Estimated by a model fitted to DFT

Within ML-predicted r2SCAN+rVV10, the Nb₆C₅(111̄)/TaB₂(0001) interface is found to have a work of separation (WoS) of 4.11 J m⁻².
Within ML-predicted r2SCAN+rVV10, the Cr₃Si(110)/BiO₂(100) interface (remark: this method failed a lab check: work of separation) is found to have a work of separation (WoS) of 3.65 J m⁻².
the IrGe(101)/ThCl₄(001) interface was studied in ML-predicted r2SCAN+rVV10 (remark: this method failed a lab check: work of separation), where its work of separation (WoS) equals 0.53 J m⁻².
the tetragonal BaTiO₃(110)/AlInP₂(100) [zincblende (110)] interface was studied in ML-predicted r2SCAN+rVV10, where its work of separation (WoS) equals 1.75 J m⁻².
Within ML-predicted r2SCAN+rVV10, C2/c YNbO4(010) on Fm-3m CdO(100) is found to have a work of separation (WoS) of 0.68 J m⁻².
I4/mcm CoSn2(110) on I4/mmm WSi2(110) was studied in ML-predicted r2SCAN+rVV10, where its work of separation (WoS) equals 2.26 J m⁻².
the LaCuO₃(112̄0)/CaSe(100) interface was studied in ML-predicted r2SCAN+rVV10 (remark: this method failed a lab check: work of separation), where its work of separation (WoS) equals 1.18 J m⁻².
the Zn(0001)/La₄Ti₃O₁₂(0001) interface was studied in ML-predicted r2SCAN+rVV10 (remark: this method failed a lab check: work of separation), where its work of separation (WoS) equals 0.71 J m⁻².
Within ML-predicted r2SCAN+rVV10, the CuS(0001)/TeO₂(110) interface (remark: this method failed a lab check: work of separation) is found to have a work of separation (WoS) of 0.64 J m⁻².
Within ML-predicted r2SCAN+rVV10, Rh(111) on ZrO2(100) (polar orthorhombic hafnia structure) (remark: this method failed a lab check: a work of adhesion's change between two substrates) is found to have an interfacial cleavage energy of 1.6 J m⁻².
P6/mmm LaCu2(10-11) on Pm-3m TmIn3(111) was studied in ML-predicted r2SCAN+rVV10, where its work of separation (WoS) equals 2.01 J m⁻².
Within ML-predicted r2SCAN+rVV10, the Ti(101̄1)/4H SiC(101̄0) interface (remark: this method failed a lab check: work of separation) is found to have a work of separation (WoS) of 4.87 J m⁻².
Within ML-predicted r2SCAN+rVV10, C-terminated W₂C(110) (ζ-Fe2N structure) covered by Al(001) (remark: this method has passed no lab check, and failed one on pairs that react) is found to have an interfacial cleavage energy of 2.68 J m⁻².
Pm-3n Mo3Si(110) on I-42d CdSnP2(110) was studied in ML-predicted r2SCAN+rVV10 (remark: this method failed a lab check: work of separation), where its work of separation (WoS) equals 3.27 J m⁻².
the LaRu₂(111)/WSi₂(001) interface was studied in ML-predicted r2SCAN+rVV10, where its work of separation (WoS) equals 3.41 J m⁻².
Within ML-predicted r2SCAN+rVV10, the Hf₅Al₃N(101̄0)/YSi(001) interface is found to have a work of separation (WoS) of 2.12 J m⁻².
the Y₂BiO₂(101)/TaB₂(101̄1) interface was studied in ML-predicted r2SCAN+rVV10, where its work of separation (WoS) equals 1.36 J m⁻².
Within ML-predicted r2SCAN+rVV10, P63/mmc Re(0001) on P63/mmc InSe(0001) (remark: this method failed a lab check: work of separation) is found to have a work of separation (WoS) of 0.99 J m⁻².
P63/mmc Zr2InN(0001) on P-3m1 TiTe2(0001) was studied in ML-predicted r2SCAN+rVV10, where its work of separation (WoS) equals 1.96 J m⁻².
the NbAs(103)/CaSO₄(001) interface was studied in ML-predicted r2SCAN+rVV10 (remark: this method failed a lab check: work of separation), where its work of separation (WoS) equals 0.32 J m⁻².
Within ML-predicted r2SCAN+rVV10, TiSi₂(001) (C49 structure) covered by CuAu(101) (remark: this method has passed no lab check, and failed one on pairs that react) is found to have an interfacial cleavage energy of 2.65 J m⁻².
the La₃TaO₇(100)/CaMoO₄(001) interface was studied in ML-predicted r2SCAN+rVV10, where its work of separation (WoS) equals 0.68 J m⁻².
Within ML-predicted r2SCAN+rVV10, the BaAgSb(101̄2)/ZnSiN₂(100) interface is found to have a work of separation (WoS) of 1.41 J m⁻².
the RbSmS₂(0001)/CaCrO₄(100) interface was studied in ML-predicted r2SCAN+rVV10, where its work of separation (WoS) equals 0.31 J m⁻².
Within ML-predicted r2SCAN+rVV10, P4/mmm NbRu(111) on Fm-3m Ag(100) is found to have a work of separation (WoS) of 2.87 J m⁻².
Within ML-predicted r2SCAN+rVV10, the LaYO₃(100)/Ca₃WO₆(001) interface is found to have a work of separation (WoS) of 1.44 J m⁻².
Within ML-predicted r2SCAN+rVV10, the ZrRu(100)/MoB(001) interface is found to have a work of separation (WoS) of 5.45 J m⁻².
the HfRu(110)/CoAl(100) interface was studied in ML-predicted r2SCAN+rVV10, where its work of separation (WoS) equals 5.19 J m⁻².
Within ML-predicted r2SCAN+rVV10, the ThN(100)/cubic CdS(100) interface (remark: this method failed a lab check: work of separation) is found to have a work of separation (WoS) of 1.56 J m⁻².
Within ML-predicted r2SCAN+rVV10, P6/mmm FeSn(10-10) on Pm-3m PrCd(100) is found to have a work of separation (WoS) of 2.74 J m⁻².
Within ML-predicted r2SCAN+rVV10, P-3m1 Sc2C(0001) on Pnma CaZrO3(010) (remark: this method failed a lab check: work of separation) is found to have a work of separation (WoS) of 1.75 J m⁻².
Within ML-predicted r2SCAN+rVV10, the CoSi₂(110)/Cr₃C₂(001) interface is found to have a work of separation (WoS) of 4.19 J m⁻².